Estimated by a model fitted to DFT

## Y2O3, Hf_i, q = +4, bixbyite
ML-estimated HSE06 results
activation energy for migration: 2.06 eV

## β-Ga2O3 [C2/m], 1NN complex of Ge on the Ga sublattice with the Cu_i defect
ML-estimated HSE06 results
binding energy of the +3 complex: -0.79 eV

## C [Fd-3m], mobile interstitial W [+1], diamond-cubic
surrogate r2SCAN results
migration barrier: 3.09 eV

## wurtzite AlN, Ga-on-Al substitution next to Ag on the Al sublattice
surrogate HSE06 results
binding energy evaluated at the valence band's top: 0.03 eV

## quartz (SiO2) [P3221], interstitial Cu next to interstitial H
ML-predicted HSE06 results
neutral-state association energy: 4.11 eV

## Al2O3, Br(O) diffusing via V(O) [+1], θ-phase
surrogate HSE06 results
diffusion barrier: 4.31 eV

## InGaZnO4 [P2/m], F on the O sublattice with substitutional Mg on the Ga site as its nearest neighbour, an ordered alloy
ML-predicted HSE06 results
remark: shallow levels aren't counted
+1/0 level, VBM-referenced: 0.05 eV

## zinc-blende ZnS, Li_Zn substitution beside substitutional carbon on the sulfur sublattice
ML-estimated HSE06 results
binding energy at E_F = the conduction band's bottom: -1.34 eV

## monoclinic HfO2, In_Hf-La_Hf pair
surrogate HSE06 results
charge-neutral pair binding energy: 1.25 eV

## monoclinic ZrO2 [P21/c], In_Zr substitutional defect adjacent to a single Ge atom replacing Zr
ML-estimated HSE06 results
remark: shallow levels aren't counted
ε(+1/0) − E_V: 0.53 eV

## α-GaN, Ni_i interstitial beside C in place of one N atom
surrogate HSE06 results
remark: shallow levels aren't counted
+1/0 thermodynamic level (from VBM): 1.61 eV

## silicon, Ag on the Si site next to Te replacing a Si atom
surrogate HSE06 results
fixed-charge binding energy for Ag_Si(-1) + Te_Si(+1) → Ag_Si–Te_Si(0): 2.06 eV

## CaF2 [Fm-3m], Sb_Ca-V_Ca pair carrying total charge -1, fluorite-type
ML-predicted r2SCAN results
migration enthalpy: 2.12 eV

## HfZrO4 [Pc], first-neighbour pair formed by Lu substituting for Zr and a single N atom replacing O, an ordered alloy
ML-predicted HSE06 results
binding energy (positive if they attract) (Lu_Zr(-1) + N_O(+4) → Lu_Zr–N_O(+3)): 0.87 eV

## zircon, ZrSiO4, one Al atom in place of a host Si atom adjacent to Ba substituting for Zr
estimated HSE06 results
complex binding energy for total charge +1: 0.45 eV

## hafnon, HfSiO4, As(O) diffusing via V(O), q = -1
ML-r2SCAN results
migration enthalpy: 3.92 eV

## fluorite CeO2, Zr at a site normally held by Ce and interstitial H side by side
surrogate HSE06 results
fixed-charge binding energy for Zr_Ce(0) + H_i(0) → Zr_Ce–H_i(0): 0.35 eV

## NiSi2, Si-site Mo with an adjacent Si vacancy, fluorite-type
surrogate r2SCAN results
migration energy: 1.95 eV

## SiC [P63mc], vacancy-mediated Ni diffusion, 4H, on C's site, paired with a vacancy of C, charge 0
estimated r2SCAN results
long-range migration barrier: 4.13 eV

## rutile SnO2, Al_Sn-K_Sn complex
ML-predicted HSE06 results
remark: shallow levels aren't counted
0/-1 thermodynamic level below the CBM: 1.79 eV

## rock-salt MgO, one Fe atom in place of a host Mg atom as a nearest neighbour of a single Na atom replacing Mg
estimated HSE06 results
remark: shallow levels aren't counted
transition level below conduction band (+1/0): 5.55 eV

## wurtzite ZnO, substitutional Si on the O site directly beside the Cr_i defect
ML-HSE06 results
remark: shallow levels aren't counted
E_C − ε(+1/0): 0.13 eV

## GeO2 [P3121], interstitial H diffusion, α-quartz, charge -1
ML-r2SCAN results
migration barrier: 0.6 eV

## CuAu-I ordered InGaAs2 [P-4m2], Al replacing an In atom next to a K_In substitution, an ordered alloy
ML-HSE06 results
pair binding energy (Al_In(0) + K_In(-1) → Al_In–K_In(-1)): 0.28 eV

## garnet Y3Al5O12, mobile interstitial C, q = 0
surrogate r2SCAN results
migration enthalpy: 1.36 eV

## bulk 2H-MoS2, F on S's site next to Sr on Mo's site
ML-estimated HSE06 results
remark: shallow levels aren't counted
+1/0 charge-state transition energy above the VBM: 0.05 eV

## tetragonal SrTiO3 [I4/mcm], Mo-on-Sr substitution in the first coordination shell of Hf at a site normally held by Ti
surrogate HSE06 results
equilibrium binding energy at the host's own trapped hole's level: 0.06 eV

## bulk 2H-WSe2, Al on W's site next to interstitial K
estimated HSE06 results
binding energy (positive if they attract) (Al_W(-1) + K_i(+1) → Al_W–K_i(0)): 0.58 eV

## zinc-blende GaP, Re on Ga's site next to a vacancy of P
surrogate HSE06 results
binding energy (attraction positive) for Re_Ga(0) + v_P(+1) → Re_Ga–v_P(+1): 1.07 eV

## wurtzite BeO [P63mc], complex of Ca in place of one Be atom and Te in place of one O atom
surrogate HSE06 results
binding energy (positive if they attract) (Ca_Be(0) + Te_O(0) → Ca_Be–Te_O(0)): 0.7 eV

## hexagonal La2O3 [P-3m1], nearest-neighbor pair of a N interstitial and W substituting for La
ML-estimated HSE06 results
binding energy of the neutral pair: 2.72 eV

## bixbyite In2O3, nearest-neighbor pair of a F interstitial and Re in place of one In atom
ML-HSE06 results
remark: shallow levels aren't counted
ε(+2/+1) − E_V: 2.13 eV